Si-Zr-O glass (cation ratio Si:Zr = 53:47); ML-r2SCAN meta-GGA (remark: a learned potential made the glass); low-frequency dielectric constant: 9.9
amorphous Y72Te28 oxide; ML-r2SCAN meta-GGA (remark: a learned potential made the glass); low-frequency dielectric constant: 17.8
amorphous La77Pt12Hf11 oxide; ML-r2SCAN meta-GGA (remark: a learned potential made the glass); low-frequency dielectric constant: 24.5
amorphous Zr52Ni26La22 oxide; ML-r2SCAN meta-GGA (remark: a learned potential made the glass); low-frequency dielectric constant: 22.4
germanium bismuth hafnium oxide glass (Bi/(Ge+Bi+Hf) = 0.22, Hf/(Ge+Bi+Hf) = 0.17); ML-r2SCAN meta-GGA (remark: a learned potential made the glass); low-frequency dielectric constant: 11.7
S-Ge glass (9 at.% Ge, balance S); ML-r2SCAN meta-GGA (remark: a learned potential made the glass); low-frequency dielectric constant: 4.83
amorphous Cr56Ir44 oxynitride with 13% N; ML-r2SCAN meta-GGA (remark: a learned potential made the glass); low-frequency dielectric constant: 15.0
hafnium lanthanum titanium bismuth oxide glass (La/(Hf+La+Ti+Bi) = 0.22, Ti/(Hf+La+Ti+Bi) = 0.2, Bi/(Hf+La+Ti+Bi) = 0.17); ML-r2SCAN meta-GGA (remark: a learned potential made the glass); low-frequency dielectric constant: 23.2
barium gallium oxide glass (Ga/(Ba+Ga) = 0.25); ML-r2SCAN meta-GGA (remark: a learned potential made the glass); low-frequency dielectric constant: 16.4
amorphous Nb51Ge26W19In4 oxide; ML-r2SCAN meta-GGA (remark: a learned potential made the glass); low-frequency dielectric constant: 12.9
amorphous In58Sn17Fe13Zn12 oxide; ML-r2SCAN meta-GGA (remark: a learned potential made the glass); low-frequency dielectric constant: 15.8
amorphous B62Ge24Pd14 oxide; ML-r2SCAN meta-GGA (remark: a learned potential made the glass); low-frequency dielectric constant: 5.08
Se-As-Nb glass (22 at.% As and 20 at.% Nb, balance Se); ML-r2SCAN meta-GGA (remark: a learned potential made the glass); low-frequency dielectric constant: 13.8
tantalum barium aluminum oxide glass (Ba/(Ta+Ba+Al) = 0.15, Al/(Ta+Ba+Al) = 0.11); ML-r2SCAN meta-GGA (remark: a learned potential made the glass); low-frequency dielectric constant: 16.4
IGTO glass (Sn:Ga:In = 82:12:6); ML-r2SCAN meta-GGA (remark: a learned potential made the glass); low-frequency dielectric constant: 14.5
amorphous Mg74Fe26 oxynitride with 52% N; ML-r2SCAN meta-GGA (remark: a learned potential made the glass); low-frequency dielectric constant: 12.7
amorphous Sn63Pb37 oxide; ML-r2SCAN meta-GGA (remark: a learned potential made the glass); low-frequency dielectric constant: 16.9
zirconium lanthanum niobium oxide glass (La/(Zr+La+Nb) = 0.4, Nb/(Zr+La+Nb) = 0.19); ML-r2SCAN meta-GGA (remark: a learned potential made the glass); low-frequency dielectric constant: 24.1
S-Ga-Si glass (35 at.% Ga and 29 at.% Si, balance S); ML-r2SCAN meta-GGA (remark: a learned potential made the glass); low-frequency dielectric constant: 13.3
amorphous Si56Al17Y15Sn12 oxide; ML-r2SCAN meta-GGA (remark: a learned potential made the glass); low-frequency dielectric constant: 7.34
amorphous P22Sb29Se49; ML-r2SCAN meta-GGA (remark: a learned potential made the glass); low-frequency dielectric constant: 23.5
Se-Sn-S glass (18 at.% Sn and 10 at.% S, balance Se); ML-r2SCAN meta-GGA (remark: a learned potential made the glass); low-frequency dielectric constant: 10.1
Se-Te-As glass (38 at.% Te and 4 at.% As, balance Se); ML-r2SCAN meta-GGA (remark: a learned potential made the glass); low-frequency dielectric constant: 20.6
barium hafnium aluminum oxide glass (Hf/(Ba+Hf+Al) = 0.28, Al/(Ba+Hf+Al) = 0.23); ML-r2SCAN meta-GGA (remark: a learned potential made the glass); low-frequency dielectric constant: 13.9
SiAlON glass (29.6 at.% Si, 9.9 at.% Al, 33.3 at.% O and 27.2 at.% N); ML-r2SCAN meta-GGA (remark: a learned potential made the glass); low-frequency dielectric constant: 7.00
Si-Sn-O glass (cation ratio Si:Sn = 66:34); ML-r2SCAN meta-GGA (remark: a learned potential made the glass); low-frequency dielectric constant: 6.28
Se-Ge-Si-Ga glass (31 at.% Ge, 30 at.% Si and 5 at.% Ga, balance Se); ML-r2SCAN meta-GGA (remark: a learned potential made the glass); low-frequency dielectric constant: 14.8
Se-Ge-Sb glass (24 at.% Ge and 12 at.% Sb, balance Se); ML-r2SCAN meta-GGA (remark: a learned potential made the glass); low-frequency dielectric constant: 11.5
amorphous Hf58Si27Al15 oxynitride with 50% N; ML-r2SCAN meta-GGA (remark: a learned potential made the glass); low-frequency dielectric constant: 17.0
boron gallium titanium oxide glass (B0.9Ga0.05Ti0.05O1.525); ML-r2SCAN meta-GGA (remark: a learned potential made the glass); low-frequency dielectric constant: 4.08
tellurium magnesium oxide glass (Mg/(Te+Mg) = 0.5); ML-r2SCAN meta-GGA (remark: a learned potential made the glass); low-frequency dielectric constant: 13.9
silicon aluminum barium oxide glass (Si/(Si+Al+Ba) = 0.41, Ba/(Si+Al+Ba) = 0.17); ML-r2SCAN meta-GGA (remark: a learned potential made the glass); low-frequency dielectric constant: 7.33